Estimates for ideal, clean interfaces

## P6/mmm NbB2(11-20) on Fm-3m Ag(100)
surrogate r²SCAN+rVV10 results
work of separation: 2.51 J/m²